# Predictions of a model fitted to DFT for possibly hypothetical materials (not calculations)

With ML-r²SCAN+U, we obtain for Na2CeCoO4 (space group I-42m) a separation of the two highest valence bands in the VBM spin channel of 0.054 eV.
With ML-r²SCAN+rVV10, we obtain for EuPS3 (space group No. 14) a separation of the two highest valence bands in the VBM spin channel of 0.000 eV.
With ML-r²SCAN+U, we obtain for TlCoAsF6 (space group No. 46) a separation of the two highest valence bands in the VBM spin channel of 0.077 eV.
Calculations on Fr2AgUI6 (space group No. 225) with ML-r²SCAN+U+rVV10 yield a separation of the two highest valence bands in the VBM spin channel of 0.000 eV.
With ML-r²SCAN+rVV10, we obtain for C22H28MnN4O6 (space group P-1) a separation of the two highest valence bands in the VBM spin channel of 0.278 eV.
With ML-r²SCAN+U, we obtain for MoWSe5 (space group P2221) a separation of the two highest valence bands in the VBM spin channel of 0.035 eV.
With ML-DFT-r2SCAN, we obtain for Al2Cd8CoTe6Se6 (space group No. 15) a separation of the two highest valence bands in the VBM spin channel of 0.045 eV.
Calculations on CaTl2OsCl8 (space group No. 10) with ML-r²SCAN+rVV10 yield a separation of the two highest valence bands in the VBM spin channel of 0.321 eV.